| formula | space group | method | result |
|---|---|---|---|
| AsIrS | Cmcm | ML-r2SCAN | elastic shear modulus 97 GPa |
| monolayer PdSe2 on NiTe2 | - | ML-r2SCAN+rVV10 | unrelaxed interfacial cleavage energy 0.3 J/m^2 |
| HoAl<sub>3</sub>C<sub>3</sub> | P6<sub>3</sub>/mmc | ML-r2SCAN | ε<sub>∞</sub> (r2SCAN) 11 |
| Cd<sub>2</sub>S<sub>2</sub>Se<sub>6</sub> | R-3 | ML-GW (G0W0 from r2SCAN) | predicted band gap 2.1 eV |